Estimates for ideal, clean interfaces

Calculations on the MnPd(110)/GeSe(001) interface with surrogate r2SCAN+rVV10 (remark: this method failed a lab check: work of separation) yield a work of separation of 1.53 J/m².